Estimates, from a fitted model

# ML-estimated thermal conductivity k [W m⁻¹ K⁻¹]; ML-estimated bulk modulus K [GPa]; ML-estimated indentation hardness [HV]; ML-estimated Debye temperature [kelvin]
CsLaTi2O6, 1.77 103 671 427
Ga4Si3, 4.51 74 529 374
BaAl2GeS6, 1.01 38.4 480 292
TaI5 (tantalum(V) iodide), 0.69 11.2 90 99.3
Cu3NbS3.74Se0.26, 3.31 43.9 350 289
Al0.48B0.52N, 46.9 257 2700 1156
Os0.04SbFe0.983, 3.67 94 518 312
AgScTe2, 1.00 46.8 140 184
AgCr0.17Ba1.83S4, 0.76 42.4 220 213
Sr4TmB3O10, 1.60 81 588 413
CsAgS6, 0.69 14.8 120 170
Sr10Y10Cu5O29, 1.99 115 797 414
H7SClO10, 1.23 17.4 80 302
CeErO3 (Pnma), 2.62 147 800 386
ZnSiAsP, 11.7 86 1100 393
TiAgGe, 2.93 119 410 336
Cs2SnS3, 0.76 15.7 100 138
RbScSe2, 1.99 43.8 190 251
MgAg0.7238Na0.2412Ni0.005Sb0.99, 1.13 43.4 190 212
Zn0.5Mg0.5WO4 (P2/c), 3.09 158 800 403
KSbTe2, 0.80 24.1 75 163
Cs2MgV2O6Cl2 (Cm), 1.14 26.5 270 242
Ca5Lu6TcO16, 2.43 140 900 416
Ba5P3F, 0.78 36.4 230 209
Cu0.75Ag0.192Li0.008GaTe2, 2.51 47.8 250 217
RbBa3I7, 0.53 17.0 54 127
InP0.7N0.3, 16.6 80 547 311
KTa3O8, 2.76 108 800 349
RbCo2P2, 18.1 59 564 316
Rb2Ho3TlSe6, 1.07 39.9 180 195
CeInBi2 (P6/mmm), 9.5 56 140 152
Mg1.9Ca0.1Si0.79Sn0.2Sb0.01, 2.98 52 480 491